# Approximate values from a learned model for real and hypothetical materials (not calculations)

We ran ML-r2SCAN+rVV10 on amorphous B44Si30Zr26 oxynitride with 22% N (remark: a learned potential made the glass) and found that its elastic modulus (E) is 83 GPa.

We ran ML-r2SCAN on non-crystalline Fe0.54Co0.35Hf0.11 (remark: a learned potential made the glass; the modulus is about 15% above a fully relaxed glass's) and found that its elastic modulus (E) is 148 GPa.

We ran ML-r2SCAN+rVV10 on Ga0.56Ge0.24Sn0.2Ox glass (remark: a learned potential made the glass) and found that its elastic modulus (E) is 108 GPa.

We ran ML-r2SCAN+rVV10 on amorphous Ag73Al16Nb8Zr3 oxide (remark: a learned potential made the glass) and found that its elastic modulus (E) is 68 GPa.

When S0.61Te0.36Sb0.03 glass is calculated with ML-r2SCAN+rVV10 (remark: a learned potential made the glass), the elastic modulus (E) is 15.0 GPa.

We ran ML-r2SCAN+rVV10 on indium zinc tin oxide glass (Zn/(In+Zn+Sn) = 0.29, Sn/(In+Zn+Sn) = 0.17) (remark: a learned potential made the glass) and found that its elastic modulus (E) is 109 GPa.

When La0.39Zr0.31Al0.3Ox glass is calculated with ML-r2SCAN+rVV10 (remark: a learned potential made the glass), the elastic modulus (E) is 105 GPa.

When amorphous Y52Cu39Ge9 oxide is calculated with ML-r2SCAN+rVV10 (remark: a learned potential made the glass), the elastic modulus (E) is 98 GPa.

We ran ML-r2SCAN on non-crystalline Zr0.6Co0.25Ta0.15 (remark: a learned potential made the glass; the modulus is about 15% above a fully relaxed glass's) and found that its elastic modulus (E) is 79 GPa.

We ran ML-r2SCAN+rVV10 on amorphous Sn60As22P12Fe6 oxide (remark: a learned potential made the glass) and found that its elastic modulus (E) is 89 GPa.

When Se0.8Sb0.14As0.06 glass is calculated with ML-r2SCAN+rVV10 (remark: a learned potential made the glass), the elastic modulus (E) is 14.8 GPa.

When Al0.78Si0.22Ox glass is calculated with ML-r2SCAN+rVV10 (remark: a learned potential made the glass), the elastic modulus (E) is 134 GPa.

We ran ML-r2SCAN+rVV10 on Al0.42Zr0.3Ba0.28Ox glass (remark: a learned potential made the glass) and found that its elastic modulus (E) is 82 GPa.

We ran ML-r2SCAN+rVV10 on amorphous Al70Mo18Nb12 oxide (remark: a learned potential made the glass) and found that its elastic modulus (E) is 121 GPa.

When amorphous Ti88B12 oxynitride with 6% N is calculated with ML-r2SCAN+rVV10 (remark: a learned potential made the glass), the elastic modulus (E) is 122 GPa.

When Si0.83Ca0.12P0.05Ox glass is calculated with ML-r2SCAN+rVV10 (remark: a learned potential made the glass), the elastic modulus (E) is 64 GPa.

We ran ML-r2SCAN+rVV10 on Hf0.51Zr0.29Ti0.13Al0.07Ox glass (remark: a learned potential made the glass) and found that its elastic modulus (E) is 143 GPa.

When Se0.56Ge0.3Ga0.14 glass is calculated with ML-r2SCAN+rVV10 (remark: a learned potential made the glass), the elastic modulus (E) is 29.1 GPa.

When hafnium titanium oxynitride glass (Hf0.58Ti0.42O1.15N0.567) is calculated with ML-r2SCAN+rVV10 (remark: a learned potential made the glass), the elastic modulus (E) is 158 GPa.

When Fe0.42B0.31C0.19Mo0.08 glass is calculated with ML-r2SCAN (remark: a learned potential made the glass; the modulus is about 15% above a fully relaxed glass's), the elastic modulus (E) is 219 GPa.

When TeHfSiOx glass (Te:Hf:Si = 45:32:23) is calculated with ML-r2SCAN+rVV10 (remark: a learned potential made the glass), the elastic modulus (E) is 65 GPa.

When amorphous Ta49Si51 at 2.180 g/cm³ is calculated with ML-r2SCAN+rVV10 (remark: a learned potential made the glass), the elastic modulus (E) is 168 GPa.

We ran ML-r2SCAN+rVV10 on Lu0.5Zr0.33Y0.13Hf0.04Ox glass (remark: a learned potential made the glass) and found that its elastic modulus (E) is 127 GPa.

We ran ML-r2SCAN+rVV10 on Mg0.39W0.33Sn0.21Zr0.07Ox glass (remark: a learned potential made the glass) and found that its elastic modulus (E) is 85 GPa.

We ran ML-r2SCAN+rVV10 on S0.59Ge0.2Te0.14P0.07 glass (remark: a learned potential made the glass) and found that its elastic modulus (E) is 14.6 GPa.

We ran ML-r2SCAN+rVV10 on Ba0.47Pb0.45Te0.08Ox glass (remark: a learned potential made the glass) and found that its elastic modulus (E) is 30.5 GPa.

We ran ML-r2SCAN on amorphous Zr63Ni37 (remark: a learned potential made the glass; the modulus is about 15% above a fully relaxed glass's) and found that its elastic modulus (E) is 76 GPa.

We ran ML-r2SCAN+rVV10 on Sn0.57Ga0.29Zn0.14Ox glass (remark: a learned potential made the glass) and found that its elastic modulus (E) is 126 GPa.

We ran ML-r2SCAN on non-crystalline Fe0.92Co0.05B0.03 (remark: a learned potential made the glass; the modulus is about 15% above a fully relaxed glass's) and found that its elastic modulus (E) is 149 GPa.

When amorphous Fe69B26Mo5 is calculated with ML-r2SCAN (remark: a learned potential made the glass; the modulus is about 15% above a fully relaxed glass's), the elastic modulus (E) is 192 GPa.

When Si0.49Na0.27Ti0.24Ox glass is calculated with ML-r2SCAN+rVV10 (remark: a learned potential made the glass), the elastic modulus (E) is 60 GPa.

When Se0.58Ga0.29Sb0.13 glass is calculated with ML-r2SCAN+rVV10 (remark: a learned potential made the glass), the elastic modulus (E) is 30.2 GPa.